Machine-learning estimates, not calculations

When P63/mcm Ti5Si3(10-10) on P-4m2 InGaAs2(100) [zincblende (110)] is calculated with estimated r2SCAN+rVV10 (remark: this method failed a lab check: work of separation), the work of separation is 2.5 J/m².
When a rock-salt HoS(100)/cubic NaCl(100) stack is calculated with estimated r2SCAN+rVV10 (remark: this method failed a lab check: work of separation), the work of separation is 0.9 J/m².